According to ML-DFT (r2SCAN), amorphous Si63Al28Ru9 oxide (remark: a learned potential made the glass) has an ε(0) of 5.2.